Machine-learning estimates, not calculations

{"formula": "ZrPtGe(001)/Bi2O2Se(101)", "xc": "ML-r2SCAN+rVV10", "remark": "this method failed a lab check: work of separation", "work of separation [J/m²]": 1.48}
{"formula": "VN(100)/TmMg(100)", "xc": "ML-r2SCAN+rVV10", "work of separation [J/m²]": 2.6}
{"formula": "Y5Ge3(10-10)/tetragonal GeO2(110)", "xc": "ML-r2SCAN+rVV10", "remark": "this method failed a lab check: work of separation", "work of separation [J/m²]": 2.76}
{"formula": "AlF3(11-20)/SrZnO2(001)", "xc": "ML-r2SCAN+rVV10", "work of separation [J/m²]": 1.55}
{"formula": "Zr(10-11)/monoclinic MoO2(100)", "xc": "ML-r2SCAN+rVV10", "work of separation [J/m²]": 3.48}
{"formula": "P63/mmc Mg(0001) on R-3m BaSiF6(11-20)", "xc": "ML-r2SCAN+rVV10", "remark": "this method failed a lab check: work of separation", "work of separation [J/m²]": 0.31}
{"formula": "Cr(110) on LiTaO3(11−20) (lithium niobate structure)", "xc": "ML-r2SCAN+rVV10", "remark": "this method failed a lab check: a work of adhesion's change between two substrates", "work of separation [J/m²]": 2.08}
{"formula": "hexagonal Co(0001)/Al(100)", "xc": "ML-r2SCAN+rVV10", "work of separation [J/m²]": 3.75}
{"formula": "Pb2OClF(010)/cubic CdS(100)", "xc": "ML-r2SCAN+rVV10", "work of separation [J/m²]": 1.14}
{"formula": "AgMg(110) on a MoC(10−11) substrate", "xc": "ML-r2SCAN+rVV10", "remark": "this method has passed no lab check, and failed one on pairs that react", "work of separation [J/m²]": 2.46}
{"formula": "LaRh(010)/Ca2PI(10-14)", "xc": "ML-r2SCAN+rVV10", "remark": "this method failed a lab check: work of separation", "work of separation [J/m²]": 0.7}
{"formula": "Ba3V2O8(0001)/CoCr2O4(111)", "xc": "ML-r2SCAN+rVV10", "work of separation [J/m²]": 1.1}
{"formula": "P4/mmm PdHg(110) on Fm-3m CoSi2(111)", "xc": "ML-r2SCAN+rVV10", "work of separation [J/m²]": 2.24}
{"formula": "ScAl3(110)/TiAl(101)", "xc": "ML-r2SCAN+rVV10", "work of separation [J/m²]": 2.57}
{"formula": "P4/mbm Mo3B2(201) on Pnnm FeSe2(101)", "xc": "ML-r2SCAN+rVV10", "remark": "this method failed a lab check: work of separation", "work of separation [J/m²]": 2.07}
{"formula": "Pm-3m ThRh3(111) on P-3m1 SnSe2(0001)", "xc": "ML-r2SCAN+rVV10", "remark": "this method failed a lab check: work of separation", "work of separation [J/m²]": 2.36}
{"formula": "Pnma IrSi(011) on Im-3m Na(110)", "xc": "ML-r2SCAN+rVV10", "work of separation [J/m²]": 1.61}
{"formula": "ScB2(0001)/SrSe(100)", "xc": "ML-r2SCAN+rVV10", "remark": "this method failed a lab check: work of separation", "work of separation [J/m²]": 0.93}
{"formula": "I4/mcm Nb5Si3(100) on Fm-3m GdSb(100)", "xc": "ML-r2SCAN+rVV10", "work of separation [J/m²]": 2.53}
{"formula": "Ir2P(110)/Co2FeGa(100)", "xc": "ML-r2SCAN+rVV10", "work of separation [J/m²]": 4.28}
{"formula": "NiB(010)/BaMoO3(111)", "xc": "ML-r2SCAN+rVV10", "work of separation [J/m²]": 2.81}
{"formula": "Pm-3m YAg(111) on Fm-3m Co2FeGa(111)", "xc": "ML-r2SCAN+rVV10", "work of separation [J/m²]": 3.49}
{"formula": "Sb2Te(0001)/Ta2Si(112)", "xc": "ML-r2SCAN+rVV10", "work of separation [J/m²]": 2.27}
{"formula": "YZn(111)/Zr(0001)", "xc": "ML-r2SCAN+rVV10", "work of separation [J/m²]": 2.86}